Surrogate-model predictions

{"compound": "trigonal silver subfluoride (01-11)/orthorhombic Cu2SnTe3(121) junction", "method": "ML-r2SCAN+rVV10", "interface separation energy [J/m²]": 0.9}
{"compound": "hexagonal carbon(0001)/rhombohedral ferric oxide (01-12) junction", "method": "ML-r2SCAN+rVV10", "remark": "this method failed a lab check: work of separation", "interface separation energy [J/m²]": 0.27}
{"compound": "platinum(111) coating on CrB-structured vanadium monoboride (111)", "method": "ML-r2SCAN+rVV10", "remark": "this method has passed no lab check, and failed one on pairs that react", "work of interfacial separation per unit area [J/m²]": 4.87}
{"compound": "orthorhombic IrGe(001)/tetragonal potassium tetrachloropalladate(II) (201) junction", "method": "ML-r2SCAN+rVV10", "remark": "this method failed a lab check: work of separation", "interface separation energy [J/m²]": 0.48}
{"compound": "β-W(110)/orthorhombic disilicon dinitride oxide (110) junction", "method": "ML-r2SCAN+rVV10", "remark": "this method failed a lab check: work of separation", "interface separation energy [J/m²]": 2.72}
{"compound": "cubic lanthanum dihydride (111)/tetragonal Th2N2Te(101) junction", "method": "ML-r2SCAN+rVV10", "remark": "this method failed a lab check: work of separation", "interface separation energy [J/m²]": 0.85}
{"compound": "hexagonal nickel antimonide (10-10)/rhombohedral sodium yttrium sulfide (0001) junction", "method": "ML-r2SCAN+rVV10", "remark": "this method failed a lab check: work of separation", "interface separation energy [J/m²]": 0.38}
{"compound": "orthorhombic Sr3Sn2O7(100)/cubic SiGe(110) junction", "method": "ML-r2SCAN+rVV10", "interface separation energy [J/m²]": 0.88}
{"compound": "fcc copper(110)/orthorhombic SrGd2O4(001) junction", "method": "ML-r2SCAN+rVV10", "remark": "this method failed a lab check: work of separation", "interface separation energy [J/m²]": 1.09}
{"compound": "cubic yttrium dodecaboride (110)/hexagonal tantalum disilicide (10-10) junction", "method": "ML-r2SCAN+rVV10", "interface separation energy [J/m²]": 3.58}
{"compound": "R-3c NdAlO3(10-14) on F-43m BeSe(110)", "method": "ML-r2SCAN+rVV10", "interface separation energy [J/m²]": 1.09}
{"compound": "strontium(111) coating on matlockite-structured lanthanum oxychloride (001)", "method": "ML-r2SCAN+rVV10", "remark": "this method failed a lab check: a work of adhesion's change between two substrates", "work of interfacial separation per unit area [J/m²]": 0.39}
{"compound": "P4/nmm WO3(001) on I-42m Cu2HgGeS4(001)", "method": "ML-r2SCAN+rVV10", "interface separation energy [J/m²]": 0.46}
{"compound": "Pm-3m CoAl(110) on P63/mmc LiO(11-20)", "method": "ML-r2SCAN+rVV10", "remark": "this method failed a lab check: work of separation", "interface separation energy [J/m²]": 3.5}
{"compound": "P213 PdGa(110) on Fd-3m Ti2C(110)", "method": "ML-r2SCAN+rVV10", "interface separation energy [J/m²]": 3.92}
{"compound": "CsCl-type HoHg(110)/bcc tantalum(110) junction", "method": "ML-r2SCAN+rVV10", "interface separation energy [J/m²]": 2.99}